Estimated by a model fitted to DFT

4H-SiC, interstitial Cu atom next to As at a site normally held by Si | estimated HSE06 (remark: shallow levels aren't counted) | transition level below conduction band (+2/+1): 1.03 eV
monoclinic HfO2, Na_i interstitial beside a Ta_Hf substitution | surrogate HSE06 | binding energy (positive if they attract) (Ta_Hf(0) + Na_i(+1) → Ta_Hf–Na_i(+1)): 0.19 eV
α-quartz SiO2 (P3221), F_O substitutional defect with one Sb atom in place of a host Si atom as its nearest neighbour | ML-predicted HSE06 | binding energy for F_O(+1) + Sb_Si(-1) → F_O–Sb_Si(0): 3.85 eV
monoclinic ZrO2, empty O lattice site and a vacancy on the O sublattice side by side | surrogate HSE06 (remark: shallow levels aren't counted) | ε(+3/+2) − E_V: 3.49 eV
wurtzite GaN (P63mc), Ge_Ga-Na_i complex | ML-HSE06 | binding energy evaluated at mid-gap: -0.47 eV
corundum (Al2O3), Si_Al-Ni_i pair | surrogate HSE06 (remark: shallow levels aren't counted) | energy of the +4/+3 transition above the valence band top: 0.29 eV